{"compound": "AgGaTeS", "space_group": "#24", "method": "ML-r²SCAN and r²SCAN+rVV10", "static dielectric constant": 10.8}
{"compound": "NdSb5O12", "space_group": "#70", "method": "ML-r2SCAN", "static dielectric constant": 15.3}
{"compound": "Sb8Te7Rh8S", "space_group": "#62", "method": "ML-r2SCAN", "static dielectric constant": 29.3}
{"compound": "HgCdO2", "space_group": "#36", "method": "ML-r²SCAN and HSE06", "static dielectric constant": 8.8}
{"compound": "KFeO2", "space_group": "#15", "method": "ML-r²SCAN and HSE06", "static dielectric constant": 8.7}
{"compound": "Ag3GaS3", "space_group": "#14", "method": "ML-B3LYP", "static dielectric constant": 12.1}
{"compound": "SrAu2GeS4", "space_group": "#23", "method": "ML-r²SCAN and r²SCAN+rVV10", "static dielectric constant": 13.4}
{"compound": "Sc2Ge4O11", "space_group": "C2", "method": "ML-r2SCAN", "static dielectric constant": 11.2}
{"compound": "Cs2KScSb2", "space_group": "Ibam", "method": "ML-r2SCAN", "static dielectric constant": 10.9}
{"compound": "Cd2Ge2SbAs3N8", "space_group": "#35", "method": "ML-r2SCAN", "static dielectric constant": 12.2}
{"compound": "HoHSe", "space_group": "#187", "method": "ML-r2SCAN", "static dielectric constant": 14.1}
{"compound": "SrCaOTe", "space_group": "P4/mmm", "method": "ML-r2SCAN", "static dielectric constant": 15.5}
{"compound": "HfP2Au2O10", "space_group": "#31", "method": "ML-r²SCANh", "static dielectric constant": 7.2}
{"compound": "Sr2CePtO6", "space_group": "#2", "method": "ML-r²SCAN+U and HSE06", "static dielectric constant": 19.7}
{"compound": "BaIn6Cu2O12", "space_group": "#139", "method": "ML-r²SCAN and HSE06", "static dielectric constant": 17.0}
{"compound": "Cs8Pr8BeCd7Te24", "space_group": "#63", "method": "ML-r²SCAN and r²SCAN+rVV10", "static dielectric constant": 12.8}
{"compound": "BaFe2(As2O7)2", "space_group": "#5", "method": "ML-r²SCAN+U and HSE06", "static dielectric constant": 11.1}
{"compound": "Eu3Sc4O9", "space_group": "#146", "method": "ML-r²SCANh", "static dielectric constant": 23.4}
{"compound": "KNbN2", "space_group": "#156", "method": "ML-HSEsol", "static dielectric constant": 42.4}
{"compound": "MgSn2F6", "space_group": "P21/c", "method": "ML-r2SCAN", "static dielectric constant": 6.6}
{"compound": "Sc2AlMoO6", "space_group": "#146", "method": "ML-r²SCAN+U and HSE06", "static dielectric constant": 14.2}
{"compound": "AlCrF5", "space_group": "#71", "method": "ML-r²SCAN+U and HSE06", "static dielectric constant": 5.45}
{"compound": "Ho7VS3O10", "space_group": "#59", "method": "ML-r²SCAN and HSE06", "static dielectric constant": 19.7}
{"compound": "Lu2MgGa4HfO12", "space_group": "#6", "method": "ML-HSE06", "static dielectric constant": 18.0}